# Approximate values from a learned model for materials that may not exist (not first-principles results)

Se4UY (#166) by ML-r²SCAN+U => effective mass of electrons 4.2 m0
PdPt3Se8 (P-31m) by ML-r2SCAN => intrinsic resistivity at 300 K 49 μΩ cm
Y impurity in W at T = 600 K by ML-r2SCAN => grain boundary segregation free energy -1.87 eV
amorphous Si91Ba9 oxynitride with 25% N by ML-r²SCAN+rVV10 (remark: a learned potential made the glass) => Young modulus 91 GPa
Ba2BiO12PdSb2 (#157) by ML-r2SCAN => shear modulus 34.9 GPa
As4CdGa4Se (#160), point defect Se_As by ML-HSE06 (remark: further charges may be stable) => (1+/0) thermodynamic transition level above the valence band edge 1.15 eV
1L-MoSi2N4 in contact with Cd(0001) by ML-r²SCAN+rVV10 with HSE06 band edges (remark: this method failed a lab check) => Φ_Bn 0.08 eV
AlCOSc (#186), point defect Cr_Sc by ML-HSE06 (remark: further charges may be stable) => (1+/0) thermodynamic transition level above the valence band edge 0.39 eV
As3Cr4SbSe16 (#212) by ML-r²SCAN+rVV10 (remark: without LO-TO splitting) => ω_max(Γ) 280 cm⁻¹
amorphous SiO2/HfO2 gate stack with 50% Mo–50% Pm oxide dipole layer by ML-r2SCAN (remark: a learned potential made the glass; this method failed a lab check; the HfO2 is largely crystalline) => ΔV_T -0.354 V
Bi7O32TiV8(010) (#1), from the bulk band edges by ML-HSE06 => ionisation energy 6.53 eV
Be2CuGaS4 (#121), point defect Zn_Ga by an ML model of the study of a defect (r²SCAN, against HSE06's band edges, with one trapped carrier's self-interaction removed) (remark: further charges may be stable) => ΔH_f of the defect at E_F = E_VBM + E_g/2 in its most favorable growth limit -0.35 eV